A fitted model's guesses for real and hypothetical materials:

Formula & Space group & Method & r²SCAN bandgap including SOC [eV] \\
\hline
KNaZnF4 & P21/m, No. 11 & ML-r²SCAN with spin–orbit coupling & 5.3 \\